Estimates for ideal, clean interfaces

InN (10$\bar{1}$0)/AgAuF$_4$ (100) was studied in surrogate r2SCAN+rVV10, where its work of separation equals 1.24 J/m².
In (001)/monoclinic Ga$_2$O$_3$ (100) was studied in surrogate r2SCAN+rVV10 (remark: this method failed a lab check: work of separation), where its work of separation equals 0.46 J/m².
V$_2$AlC (0001)/Nb$_5$Ge$_3$ (101) was studied in surrogate r2SCAN+rVV10, where its work of separation equals 4.67 J/m².
Nb$_3$Au (100)/PtCoO$_2$ (0001) was studied in surrogate r2SCAN+rVV10, where its work of separation equals 5.89 J/m².
WSi$_2$ (101)/LaRh (001) was studied in surrogate r2SCAN+rVV10, where its work of separation equals 2.78 J/m².
Fm-3m NbN(100) on I4/mcm Pt3Ge(112) was studied in surrogate r2SCAN+rVV10, where its work of separation equals 2.45 J/m².
Ni$_5$Ge$_3$ (110)/NiSi (001) was studied in surrogate r2SCAN+rVV10, where its work of separation equals 3.42 J/m².
Within surrogate r2SCAN+rVV10, GaSb (110)/RbO (011) is found to have a work of separation of 0.25 J/m².